GdGa3CoNi5 [Pm-3m] was studied in ML-r2SCAN, where its optical reflectivity R at 550 nm equals 53 %.
La₅TiIn₄ [P4/mmm, #123] was studied in ML-r2SCAN, where its smallest principal Drude plasma energy ħω_p equals 1.5 eV.